# A fitted model's guesses for materials that may not exist (not first-principles results)

We ran ML-r2SCAN+U, with HSE06's ε∞ on monoclinic Li4ZnMn3(PO4)4 [Pm] and found that its static dielectric constant is 8.5.